Machine-learning estimates, not calculations

{"formula": "monoclinic HfO₂", "case": "nearest-neighbor B_Hf–Nb_Hf pair", "xc": "estimated hybrid DFT (HSE06)", "pairing energy (EF at midgap, positive = bound) [eV]": 0.6}
{"formula": "α-quartz SiO2", "sg": "P3221", "case": "S on O's site next to interstitial Be", "xc": "ML-hybrid DFT (HSE06)", "pairing energy (EF at the VBM, positive = bound) [eV]": -1.49}
{"formula": "beta-Si₃N₄", "case": "nearest-neighbor Hf_Si–Sb_Si pair", "xc": "ML-hybrid DFT (HSE06)", "pairing energy ((Hf_Si–Sb_Si)′′ formed from Hf_Si′ + Sb_Si′, positive = bound) [eV]": 0.29}
{"formula": "4H-SiC", "sg": "P6₃mc", "case": "nearest-neighbor P_C–Pt_C pair", "xc": "ML-hybrid DFT (HSE06)", "pairing energy ((P_C–Pt_C)• formed from P_C• + Pt_C×, positive = bound) [eV]": 0.1}
{"formula": "sapphire (Al₂O₃)", "case": "nearest-neighbor Ag_Al–C_O pair", "xc": "surrogate hybrid DFT (HSE06)", "pairing energy ((Ag_Al–C_O)′′′ formed from Ag_Al′′ + C_O′, positive = bound) [eV]": -0.76}
{"formula": "Al1 N1", "case": "nearest-neighbor C_N–Fe_Al pair", "xc": "ML-predicted hybrid DFT (HSE06)", "pairing energy (EF at the CBM, positive = bound) [eV]": -0.71}
{"formula": "bixbyite In₂O₃", "sg": "Ia-3", "case": "nearest-neighbor Sb_In–V_In pair", "xc": "ML-predicted hybrid DFT (HSE06)", "pairing energy (neutral defects, positive = bound) [eV]": 2.76}
{"formula": "diamond cubic Si", "sg": "Fd-3m", "case": "Ag on Si's site next to Cl on Si's site", "xc": "estimated hybrid DFT (HSE06)", "pairing energy (neutral defects, positive = bound) [eV]": 3.05}